Surrogate-model predictions for known or invented materials (not first-principles results).

[ML-r²SCAN+rVV10] amorphous Si-Se (49 at.% Se, balance Si) (remark: a learned potential made the glass): E_form = -0.2 eV atom⁻¹
[ML-r²SCAN+rVV10] amorphous Hf57Al43 oxynitride with 12% N (remark: a learned potential made the glass): E_form = -3.3 eV atom⁻¹
[ML-r²SCAN+rVV10] a-Zr0.4Hf0.4La0.2O1.01N0.59 (remark: a learned potential made the glass): E_form = -2.9 eV atom⁻¹
[ML-r²SCAN+rVV10] amorphous S-As (14 at.% As, balance S) (remark: a learned potential made the glass): E_form = 0.0 eV atom⁻¹